Surrogate-model predictions

Task: estimate the ML-estimated r2SCAN+rVV10 result for P42/mmc PtS(110) on Fm-3m MgO(100).
Answer: work of separation 0.64 J/m^2

Q: What does ML-estimated r2SCAN+rVV10 give for orthorhombic Ir$_{3}$Si$_{4}$(100)/orthorhombic PdGe(011)?
A: The work of separation is 3.08 J/m^2.

Task: estimate the ML-estimated r2SCAN+rVV10 result for orthorhombic TiGe$_{2}$(111)/hexagonal Mg(0001).
Answer: work of separation 1.52 J/m^2

Task: estimate the ML-estimated r2SCAN+rVV10 result for the β-gallia-structured Ga$_{2}$O$_{3}$(010)/RuAl(110) interface (remark: this method failed a lab check: a work of adhesion's change between two substrates).
Answer: work of separation 2.39 J/m^2

Q: What does ML-estimated r2SCAN+rVV10 give for cubic LaB$_{6}$(111)/orthorhombic Hf$_{3}$AlN(001)?
A: The work of separation is 2.34 J/m^2.

Task: estimate the ML-estimated r2SCAN+rVV10 result for trigonal Ta$_{2}$C(01$\bar{1}$1)/cubic TiPtSn(110) (remark: this method failed a lab check: work of separation).
Answer: work of separation 3.11 J/m^2

Task: estimate the ML-estimated r2SCAN+rVV10 result for the Ti$_{2}$N(111)/Ca(001) interface (remark: this method has passed no lab check, and failed one on pairs that react).
Answer: work of separation 1.58 J/m^2

Task: estimate the ML-estimated r2SCAN+rVV10 result for monoclinic Gd$_{3}$BiO$_{3}$(100)/cubic RuS$_{2}$(100).
Answer: work of separation 1.45 J/m^2

Task: estimate the ML-estimated r2SCAN+rVV10 result for monoclinic NbAs$_{2}$(001)/cubic SrHg(110).
Answer: work of separation 2.07 J/m^2

Task: estimate the ML-estimated r2SCAN+rVV10 result for trigonal Ag$_{2}$BaS$_{2}$(0001)/trigonal Pr$_{2}$O$_{3}$(0001).
Answer: work of separation 0.79 J/m^2

Q: What does ML-estimated r2SCAN+rVV10 give for cubic CuBr(110)/cubic CaF$_{2}$(110)?
A: The work of separation is 0.33 J/m^2.

Task: estimate the ML-estimated r2SCAN+rVV10 result for pyrochlore Lu$_{2}$Sn$_{2}$O$_{7}$(110)/tetragonal LaOF(100).
Answer: work of separation 1.26 J/m^2

Q: What does ML-estimated r2SCAN+rVV10 give for cubic Laves phase NdPt$_{2}$(111)/tetragonal Sn(110)?
A: The work of separation is 2.61 J/m^2.

Task: estimate the ML-estimated r2SCAN+rVV10 result for the MoO$_{2}$(010)/CoAl(110) interface (remark: this method has passed no lab check, and failed one on pairs that react).
Answer: work of separation 1.84 J/m^2

Q: What does ML-estimated r2SCAN+rVV10 give for Cmmm BiTi8O7(010) on P-3m1 SrMg2As2(0001) (remark: this method failed a lab check: work of separation)?
A: The work of separation is 1.04 J/m^2.

Q: What does ML-estimated r2SCAN+rVV10 give for Fd-3m LaMg2(100) on R-3m RbNdS2(10-14) (remark: this method failed a lab check: work of separation)?
A: The work of separation is 0.88 J/m^2.

Q: What does ML-estimated r2SCAN+rVV10 give for orthorhombic Ni$_{3}$B(001)/tetragonal CuAu(110)?
A: The work of separation is 3.41 J/m^2.

Task: estimate the ML-estimated r2SCAN+rVV10 result for the HfSiO$_{4}$(100)/CoAl(110) interface (remark: this method failed a lab check: a work of adhesion's change between two substrates).
Answer: work of separation 0.92 J/m^2

Q: What does ML-estimated r2SCAN+rVV10 give for cubic LuRh$_{2}$(100)/cubic LiBr(100) (remark: this method failed a lab check: work of separation)?
A: The work of separation is 0.72 J/m^2.

Q: What does ML-estimated r2SCAN+rVV10 give for cubic Ca(100)/cubic SrTl(100)?
A: The work of separation is 1.95 J/m^2.

Q: What does ML-estimated r2SCAN+rVV10 give for Cmcm YSi(111) on P6/mmm ScB2(0001)?
A: The work of separation is 3.73 J/m^2.

Task: estimate the ML-estimated r2SCAN+rVV10 result for orthorhombic SrNbO$_{3}$(010)/TiSi$_{2}$(010) (Cmcm).
Answer: work of separation 2.63 J/m^2

Task: estimate the ML-estimated r2SCAN+rVV10 result for trigonal Ni$_{2}$In$_{3}$(10$\bar{1}$0)/tetragonal Ta$_{3}$B$_{2}$(111).
Answer: work of separation 4.08 J/m^2

Q: What does ML-estimated r2SCAN+rVV10 give for P63/mmc Co(10-10) on Pm-3m NbRh3(110)?
A: The work of separation is 5.07 J/m^2.

Task: estimate the ML-estimated r2SCAN+rVV10 result for Pnma Co2Si(100) on Cmcm BaPdS2(010) (remark: this method failed a lab check: work of separation).
Answer: work of separation 2.03 J/m^2

Q: What does ML-estimated r2SCAN+rVV10 give for cubic Ir(111)/tetragonal FeNi(100)?
A: The work of separation is 5.1 J/m^2.

Task: estimate the ML-estimated r2SCAN+rVV10 result for P-3m1 TiS2(0001) on I41/amd ScPO4(100).
Answer: work of separation 0.27 J/m^2

Q: What does ML-estimated r2SCAN+rVV10 give for hexagonal WN(10$\bar{1}$0)/hexagonal Ti$_{2}$AlC(0001)?
A: The work of separation is 4.6 J/m^2.

Task: estimate the ML-estimated r2SCAN+rVV10 result for rhombohedral Bi(01$\bar{1}$2)/orthorhombic Pd$_{7}$Se$_{4}$(110).
Answer: work of separation 1.48 J/m^2

Task: estimate the ML-estimated r2SCAN+rVV10 result for cubic Nb$_{3}$Ge(111)/rhombohedral As(0001).
Answer: work of separation 2.79 J/m^2

Task: estimate the ML-estimated r2SCAN+rVV10 result for Pd(111) on IrO2(100) (rutile structure) (remark: this method has passed no lab check, and failed one on pairs that react).
Answer: work of separation 2.36 J/m^2

Q: What does ML-estimated r2SCAN+rVV10 give for tetragonal NbTe$_{4}$(100)/trigonal SnSe$_{2}$(0001) (remark: this method failed a lab check: work of separation)?
A: The work of separation is 0.27 J/m^2.